These calculated values have been blurred a little, so none is exact

* bulk 2H-MoS2, Cl_S-N_S complex: approximate HSE06 ε(0/-1) above the valence band maximum 2.04 eV
* sinoite (Si2N2O), C_N-O_N pair: approximate HSE06 complex binding energy for total charge -2 0 eV
* rhombohedral YOF, interstitial Ni atoms in the 0 charge state: approximate r2SCAN migration barrier (within the (0 0 1) plane) 0.38 eV
* diamond-cubic Ge (Fd-3m), Bi on Ge's site next to Bi on Ge's site: approximate HSE06 complex binding energy for total charge 0 0.26 eV
* silicon, Ni interstitial beside C substituting for Si: approximate HSE06 binding energy for E_F pinned at the conduction band's bottom -0.17 eV
* wurtzite ZnO, complex of substitutional In on the Zn sublattice and Sn at a Zn site: approximate HSE06 binding energy of the complex formed via In_Zn(+1) + Sn_Zn(+1) → In_Zn–Sn_Zn(+2) -0.35 eV
* corundum (Al2O3), nearest-neighbour configuration of Zr on the Al sublattice and C on the O sublattice: approximate HSE06 (remark: C_O–Zr_Al(+7) has rearranged away from the named sites; C_O–Zr_Al(+7) may not be converged; C_O–Zr_Al(+5) may not be converged; the host may rearrange around C_O–Zr_Al(+5); the host may rearrange around C_O–Zr_Al(+7)) (+7/+5) level measured from the valence band maximum 0.27 eV
* monoclinic ZrO2, Sr on the Zr sublattice as a nearest neighbour of F occupying one O site: approximate HSE06 (remark: the host may rearrange around F_O–Sr_Zr(+1)) +1/-1 ionization level above the VBM 0.85 eV
* β-Si3N4, vacancy of N next to interstitial H: approximate HSE06 (remark: the host may rearrange around v_N–H_i(0)) +2/0 charge-state transition energy above the VBM 1.52 eV
* polar orthorhombic HfO2, Al-on-Hf substitution adjacent to Si at a site normally held by Hf: approximate HSE06 neutral-state association energy 0.87 eV
* alpha-quartz GeO2 (P3121), aluminum on the germanium site: approximate HSE06 ε(+1/0) above the valence band maximum -0.06 eV
* wurtzite GaN, first-neighbour pair formed by interstitial F and substitutional Ge on the Ga site: approximate HSE06 (remark: F_i can rearrange into a lower defect) binding energy (positive if they attract) (Ge_Ga(+1) + F_i(-1) → Ge_Ga–F_i(0)) 0.31 eV
* CaF2 (Fm-3m), V_Ca defect in the first coordination shell of a single O atom replacing F: approximate HSE06 (remark: O_F–v_Ca can rearrange into a lower defect; the host may rearrange around O_F(+1); the host may rearrange around v_Ca(+1); a lower state of v_Ca(+1) may be missing) pair binding energy (O_F(+1) + v_Ca(+1) → O_F–v_Ca(+2)) 2.75 eV
* Hf0.5Zr0.5O2 in hafnia's polar orthorhombic form, with Hf and Zr in alternate (001) planes, 1NN complex of the Al-on-Hf substitution with a single Al atom replacing Hf: approximate HSE06 defect-pair binding energy for Al_Hf(-1) + Al_Hf(-1) → Al_Hf–Al_Hf(-2) 0.34 eV
* SiGe, Na atom at an interstitial site [+1], ordered zinc-blende: approximate r2SCAN migration barrier (in all three dimensions) 1.52 eV
* 3C-SiC, N on the C sublattice next to an empty Si lattice site: approximate HSE06 (remark: v_Si can rearrange into a lower defect) binding energy of the neutral pair 2.61 eV
* C (Fd-3m), nearest-neighbour pair of the O-on-C substitution and B on the C sublattice: approximate HSE06 +1/0 thermodynamic level (from VBM) 1 eV
* hexagonal La2O3, 1NN complex of the Ge_La substitutional defect with one Si atom in place of a host La atom: approximate HSE06 binding energy (positive if they attract) (Ge_La(-1) + Si_La(+1) → Ge_La–Si_La(0)) 0.1 eV
* zinc-blende CdTe, substitutional Ag on the Cd site and As on the Te sublattice side by side: approximate HSE06 binding energy for E_F pinned at mid-gap -0.45 eV
* bulk hexagonal BN, Al at a B site next to substitutional B on the N sublattice: approximate HSE06 (+2/+1) level measured from the valence band maximum 0.59 eV
* zinc-blende GaP, Te at a site normally held by P directly beside the P monovacancy: approximate HSE06 (remark: Te_P–v_P can rearrange into a lower defect) transition level for +2/0 relative to the VBM 0.61 eV
* zinc-blende GaAs (F-43m), nearest-neighbor pair of a hydrogen atom at an interstitial site and copper substituting for gallium: approximate HSE06 stabilization energy of the pair in Cu_Ga(-2) + H_i(+1) → Cu_Ga–H_i(-1) 1.47 eV
* crystalline InGaZnO4, with Ga and Zn ordered in rows, substitutional Li on the Zn sublattice next to N on the O site: approximate HSE06 ε(+3/-1) referenced to the valence band edge 1.07 eV
* bixbyite In2O3, Al on In's site next to Mg on In's site: approximate HSE06 (remark: the host may rearrange around Al_In–Mg_In(+1)) binding energy associated with Al_In(+1) + Mg_In(0) → Al_In–Mg_In(+1) 0.43 eV
* wurtzite AlN, complex of Mg replacing an Al atom and an O_N substitution: approximate HSE06 +1/0 ionization level above the VBM -0.19 eV
* InGaAs2 (P-4m2), Pt migration by the interstitial mechanism, ordered zinc-blende, charge +1, unpaired electrons: 1: approximate HSE06 (remark: The search reached its limit of time before it had tried every likely hop, so a lower path is likelier than usual) migration barrier (at least along [1 -1 0]) 0.99 eV
* β-Ga2O3, C_O-Hf_Ga complex: approximate HSE06 position of the +1/-1 level above the VBM 2.99 eV
* NiSi (Pnma), Ru hopping via vacancies, orthorhombic, on Ni's site, paired with a vacancy of Ni: approximate r2SCAN activation energy for migration (along [1 0 0]) 2.66 eV
* quartz (SiO2) (P3221), single C atom replacing O with the N_O substitutional defect as its nearest neighbour: approximate HSE06 E(+1/0) − E_VBM 3.06 eV
* zinc-blende InP (F-43m), one C atom in place of a host P atom adjacent to Be substituting for In: approximate HSE06 (remark: Be_In–C_P(+3) has rearranged away from the named sites) binding energy of the +3 complex 0.71 eV
* sphalerite (ZnS), Na on the Zn sublattice and the Cl-on-S substitution side by side: approximate HSE06 binding energy for E_F pinned at mid-gap 0.57 eV
* hafnon (HfSiO4), N at an O site beside N at an O site: approximate HSE06 binding energy (positive if they attract) (N_O(-1) + N_O(-1) → N_O–N_O(-2)) -0.24 eV